Output of a DFT surrogate for materials that may not exist (not simulated directly):

ML-r²SCAN+rVV10 with HSE06 band edges run on C2/m Sc2Si2O7(110) on Fm-3m Li2O(111) finished: barrier height for electrons going from Li2O to Sc2Si2O7 = -1.9 eV
ML-r²SCAN+rVV10 with HSE06 band edges run on CaBr2(010) [Pnnm] grown on LaOBr(001) [P4/nmm] finished: barrier height for electrons going from LaOBr to CaBr2 = 0.8 eV
ML-r²SCAN+rVV10 with HSE06 band edges run on CaNb2O6(110) [Pbcn] grown on Cu3TaSe4(100) [P-43m] finished: barrier height for electrons going from Cu3TaSe4 to CaNb2O6 = 0.1 eV
ML-r²SCAN+rVV10 with HSE06 band edges run on K2Se(110) [Fm-3m] grown on AlInP2(100) [P-4m2] [zincblende (110)], lattice match 3 finished: barrier height for electrons going from AlInP2 to K2Se = -0.4 eV
ML-r²SCAN+rVV10 with HSE06 band edges run on MgAl2O4(110) [Fd-3m] grown on Cu3VSe4(100) [P-43m] finished: barrier height for electrons going from Cu3VSe4 to MgAl2O4 = 3.1 eV
ML-r²SCAN+rVV10 with HSE06 band edges run on Ba3P4(010) [Fdd2] grown on RbAlF4(001) [P4/mbm] finished: barrier height for electrons going from RbAlF4 to Ba3P4 = -1.9 eV
ML-r²SCAN+rVV10 with HSE06 band edges run on SrS(100) [Fm-3m] grown on LuNiSb(100) [F-43m], lattice match 3 finished: barrier height for electrons going from LuNiSb to SrS = 0.1 eV
ML-r²SCAN+rVV10 with HSE06 band edges run on F-43m CdS(110) on Cmcm MgTi2O5(001) finished: barrier height for electrons going from MgTi2O5 to CdS = -1.0 eV